Calculated results with some random noise added

Calculations on the complex formed by In substituting for Ga and P substituting for N (In_Ga–P_N) in hexagonal GaN with approximate HSE06 yield a pairing energy for EF at the VBM (positive means attraction) of 0.18 eV. With approximate HSE06, we obtain for the complex formed by N substituting for O and Si substituting for Zr (N_O–Si_Zr) in baddeleyite (ZrO₂) a pairing energy for N_O²⁺ + Si_Zr⁰ → (N_O-Si_Zr)²⁺ (positive means attraction) of 1.89 eV.